monoclinic BiSb7 [Pm, monoclinic] by ML-r2SCAN+rVV10 → interband part of Im ε(ω) at a photon energy of 5 eV 3.44
RbLaS2(10-11)/AlP(110) stack by ML-r2SCAN+rVV10 → interfacial dipole energy -1.86 eV
Rb5GaCl8 [F-43m] by ML-r2SCAN+rVV10 → predicted minimum direct band gap with spin-orbit coupling 4.28 eV
cubic V6AuZn [Pm-3, cubic] by ML-r2SCAN → elastic anisotropy index Aᵁ 0.240